Machine-learning estimates, not calculations

{"formula": "m-hafnium(IV) oxide", "case": "S_O-Ag_Hf pair", "xc": "ML-HSE", "remark": "shallow levels aren't counted", "(3-/-) CTL below the CBM [eV]": 2.8}
{"formula": "monoclinic zirconium(IV) oxide", "sg": "P21/c", "case": "Mn_i-Cl_O pair", "xc": "estimated HSE", "pair binding energy (positive means attraction) for Fermi level at the host's own trapped hole's level [eV]": -1.32}
{"formula": "4H-carborundum", "case": "N_C-Ga_C pair", "xc": "estimated HSE", "pair binding energy (positive means attraction) for Ga_C• + N_C• ⇌ (Ga_C–N_C)•• [eV]": 0}
{"formula": "alpha-quartz silicon(IV) oxide", "case": "Na_i-Zn_Si pair", "xc": "estimated HSE", "pair binding energy (positive means attraction) for Zn_Si′ + Na_i• ⇌ (Zn_Si–Na_i)× [eV]": 1.64}